Machine-learning estimates for known or invented materials (not first-principles results)

face-centered cubic Th(100) deposited on cubic GaN(110) was studied in ML-r2SCAN+rVV10 (remark: this method failed a lab check), where its work of separation equals 2.91 J/m2. Within ML-r2SCAN meta-GGA, the (10-11) face of scandium indium nitride (Sc6In2N) (space group P-3m1) is found to have a vacuum work function of 3.53 eV. non-crystalline Ge58P12Sb7S23 was studied in ML-r2SCAN+rVV10 (remark: a learned potential made the glass), where its Young's modulus of elasticity equals 56 GPa. potassium thallium cerium iodide (KTl2CeI8) (space group Amm2) was studied in ML-r2SCAN+rVV10, where its predicted energy band gap equals 0.20 eV. non-crystalline 78.8HfO2-10.6Ta2O5-7.1Sc2O3-3.5TiO2 (mol%) was studied in ML-r2SCAN+rVV10 (remark: a learned potential made the glass), where its Young's modulus of elasticity equals 138 GPa. Within ML-r2SCAN+rVV10, amorphous S71Al11In11Zn7 oxide (remark: a learned potential made the glass) is found to have a density (d) of 3.17 g/cc. BePb8Ge7F48 (space group Fm-3m) was studied in ML-PBE0, where its predicted energy band gap equals 7.33 eV. LaMgCu10 (space group Pmmm) was studied in ML-r2SCAN meta-GGA, where its predicted energy band gap equals 0.00 eV.